Machine-learning estimates, not calculations

Task: estimate the ML-estimated DFT-HSE06 result for a pair made of Na in an interstitial position and the Si vacancy in alpha-quartz SiO2 (remark: shallow levels aren't counted).
Answer: transition level below conduction band (0/-1) 5.05 eV

Task: estimate the surrogate DFT-HSE06 result for a pair made of the C vacancy and substitutional Se on the Si site in 3C-SiC in F-43m, no. 216.
Answer: binding energy (positive if they attract) (Se_Si(+1) + v_C(+1) → Se_Si–v_C(+2)) 2.21 eV